Estimates from a network trained on simulations for materials that may not exist

We ran ML-r2SCAN with HSE06 band edges on YIr in contact with Si (001) (remark: this method failed a lab check) and found that its electron barrier is 0.2 eV.